Surrogate-model predictions

{"compound": "I4/mcm Ta2Si(101) on Pm-3m MgPd(100)", "method": "surrogate r2SCAN+rVV10", "separation work [J/m²]": 3.98}
{"compound": "Pm-3m YPd3(100) on P6322 Ni3N(0001)", "method": "surrogate r2SCAN+rVV10", "separation work [J/m²]": 3.62}
{"compound": "ZrC(100) [Fm-3m]/Ba₂SnO₄(001) [I4/mmm] interface", "method": "surrogate r2SCAN+rVV10", "remark": "this method failed a lab check: work of separation", "separation work [J/m²]": 0.64}
{"compound": "Zr₃Te(101) [I-4]/NbBO₄(100) [I4₁/amd] interface", "method": "surrogate r2SCAN+rVV10", "remark": "this method failed a lab check: work of separation", "separation work [J/m²]": 2.01}
{"compound": "MoO₃(100) [Pnma]/CdTe(110) [F-43m] interface", "method": "surrogate r2SCAN+rVV10", "separation work [J/m²]": 0.19}
{"compound": "Cu₃Au(100) [Pm-3m]/ScPd₃(100) [Pm-3m] interface", "method": "surrogate r2SCAN+rVV10", "separation work [J/m²]": 3.31}
{"compound": "Mo₅Ge₃(110) [I4/mcm]/InSbS₃(001) [Pnma] interface", "method": "surrogate r2SCAN+rVV10", "remark": "this method failed a lab check: work of separation", "separation work [J/m²]": 1.98}
{"compound": "HfB₂(0001) [P6/mmm]/GaF₃(01-12) [R-3c] interface", "method": "surrogate r2SCAN+rVV10", "remark": "this method failed a lab check: work of separation", "separation work [J/m²]": 2.91}
{"compound": "LaSe(100) [Fm-3m]/Pd₂Si(10-10) [P-62m] interface", "method": "surrogate r2SCAN+rVV10", "separation work [J/m²]": 1.99}
{"compound": "SmRh(110) [Pm-3m]/Co₂AlSi₂(0001) [P-3m1] interface", "method": "surrogate r2SCAN+rVV10", "separation work [J/m²]": 3.13}
{"compound": "C(0001) [P6₃/mmc]/Mo₅Ge₃(110) [I4/mcm] interface", "method": "surrogate r2SCAN+rVV10", "separation work [J/m²]": 0.46}
{"compound": "CaSb₂O₆(10-12) [P-31m]/SrTe(100) [Fm-3m] interface", "method": "surrogate r2SCAN+rVV10", "separation work [J/m²]": 0.78}
{"compound": "Ta₂Ni(211) [I4/mcm]/CdTe(110) [F-43m] interface", "method": "surrogate r2SCAN+rVV10", "remark": "this method failed a lab check: work of separation", "separation work [J/m²]": 1.97}
{"compound": "Ir(100) [Fm-3m]/RhSi(111) [P2₁3] interface", "method": "surrogate r2SCAN+rVV10", "separation work [J/m²]": 4.69}
{"compound": "C2/m TaSb2(001) on P63/mmc ZrNi3(10-10)", "method": "surrogate r2SCAN+rVV10", "separation work [J/m²]": 3.78}
{"compound": "SiC(110) [F-43m]/Cs₂TeCl₆(110) [Fm-3m] interface", "method": "surrogate r2SCAN+rVV10", "separation work [J/m²]": 0.66}
{"compound": "NbAu₂(10-10) [P6/mmm]/TiH₂(101) [I4/mmm] interface", "method": "surrogate r2SCAN+rVV10", "separation work [J/m²]": 3.51}
{"compound": "SrTl(110) [Pm-3m]/Rh₂P(110) [Fm-3m] interface", "method": "surrogate r2SCAN+rVV10", "separation work [J/m²]": 2.57}
{"compound": "P63/mmc Sr(0001) on P-3m1 Ag2BaS2(0001)", "method": "surrogate r2SCAN+rVV10", "remark": "this method failed a lab check: work of separation", "separation work [J/m²]": 1.26}
{"compound": "Ti₃InN(100) [Pm-3m]/Li₃Sb(100) [Fm-3m] interface", "method": "surrogate r2SCAN+rVV10", "remark": "this method failed a lab check: work of separation", "separation work [J/m²]": 1.54}
{"compound": "AuSn(10-11) [P6₃/mmc]/V(110) [Im-3m] interface", "method": "surrogate r2SCAN+rVV10", "separation work [J/m²]": 3.1}
{"compound": "Nb₃Ge(111) [Pm-3n]/TiGa₃(112) [I4/mmm] interface", "method": "surrogate r2SCAN+rVV10", "separation work [J/m²]": 3.26}
{"compound": "LiF(100) [Fm-3m]/LaSeF(10-10) [P6₃/mmc] interface", "method": "surrogate r2SCAN+rVV10", "separation work [J/m²]": 0.32}
{"compound": "BaMoO₃(111) [Pm-3m]/TiSi₂(001) [Fddd] interface", "method": "surrogate r2SCAN+rVV10", "separation work [J/m²]": 3.26}